These calculated values have been blurred a little, so none is exact.

[approximate DFT-r2SCAN] The (+/0) thermodynamic transition level above the valence band edge for S on N's site next to Sc on Al's site in wurtzite AlN (P63mc) is about 4.6 eV.
The predicted (2+/0) thermodynamic transition level above the valence band edge for the V_O-Hf_Si associate in α-quartz SiO2 (P3_221, trigonal) (remark: Hf_Si–v_O(+2) may not be converged), using approximate DFT-r2SCAN, is 2.26 eV.
For Be_Ga in β-Ga2O3 (C2/m, monoclinic), approximate DFT-r2SCAN gives the (+/0) thermodynamic transition level above the valence band edge as about 0.01 eV.
In the approximate PBE0 description of the N_O-Li_Ga associate in monoclinic Ga2O3, the (+/0) thermodynamic transition level above the valence band edge is 2.9 eV.
For the V_Mg-Al_Mg associate in MgO, approximate PBE0 gives the (+/0) thermodynamic transition level above the valence band edge as about 1.52 eV.
In the case of the H_i-Ca_Ga associate in monoclinic Ga2O3, the (+/0) thermodynamic transition level above the valence band edge from approximate DFT-HSE06 is about 0.81 eV.
Within approximate DFT-HSE06, the (-/2-) thermodynamic transition level above the valence band edge for the Be_C-B_C associate in C (Fd-3m, cubic) comes to about 3.57 eV.
When the Zn_Ga-Ca_Ga associate in beta-Ga2O3 (C2/m, monoclinic) (remark: the host may rearrange around Ca_Ga–Zn_Ga(+1)) is treated with approximate DFT-HSE06, the (+/0) thermodynamic transition level above the valence band edge is about 0.46 eV.
